Rough figures, taken from calculations and perturbed at random.

Question: For WSSe monolayer (S side down)/Ag(100), what is the unrelaxed work of separation in approximate r²SCAN+rVV10? Answer: about 1.0 J/m².
Approximate DFT-r2SCAN unrelaxed work of separation for the a-HfO₂–crystalline HfNb interface, with 4.5 O/nm² at the interface (remark: a learned potential made the glass): 3.2 J/m².
The approximate DFT-r2SCAN value of the unrelaxed work of separation for the a-HfSiO₄–largely disordered Pb₃Ni interface, with 7 O/nm² at the interface (remark: a learned potential made the glass) is about 1.93 J/m².
The unrelaxed work of separation obtained with approximate DFT-r2SCAN for the a-Al₂O₃–crystalline NbTa interface (remark: a learned potential made the glass) is 3.6 J/m².
